These calculated values have been blurred a little, so none is exact.

Note on Ga on In's site next to interstitial F in bixbyite In2O3 (Ia-3) (remark: Ga_In–F_i can rearrange into a lower defect; F_i can rearrange into a lower defect): binding energy (positive if they attract) (between neutral defects) with approximate HSE06 is 0.36 eV.
The approximate HSE06 value of the binding energy (positive if they attract) (between neutral defects) for P_{N}-P_{N} in alpha-GaN is about 0.24 eV.
The approximate r2SCAN data give the lowest energy found relative to the nearest pair (charge +4, 4.48 Å apart) for V_{O}-V_{O} in cubic Sc2O3 (Ia-3) as 0.0 eV.
Method: approximate HSE06; property: binding energy (positive if they attract) (Mg_In(-1) + v_P(+1) → Mg_In–v_P(0)); structure: V_{P}-Mg_{In} in cubic InP (F-43m); value: about 0.6 eV.
The approximate r²SCAN with HSE06 band edges value of the hole barrier for the a-SiO2/Ti3Be interface (remark: a learned potential made the glass; doubtful) is about 5.41 eV.
Entry for Sc incorporated on Al or Ga sites at the AlN/GaN(0001) heterojunction interface (0.71×10¹⁴ per cm²): approximate r2SCAN shift of the band offsets (AlN less GaN) = about 0.02 eV.
Note on cubic ZrN(100)/tetragonal AgLaOS(001) (remark: this method failed a lab check: a barrier's change between two metals on one substrate): electron barrier with approximate r²SCAN+rVV10 with HSE06 band edges is 0.4 eV.
Applied to a cubic Ag(111)/rhombohedral RbDyO2(10-14) stack (remark: this method failed a lab check: work of separation), approximate r²SCAN+rVV10 gives the work of separation as 1.02 J/m².
The approximate HSE06 data give the binding energy (positive if they attract) (between neutral defects) for As on Ge's site next to C on Ge's site in diamond-cubic Ge (Fd-3m) as about 0.1 eV.
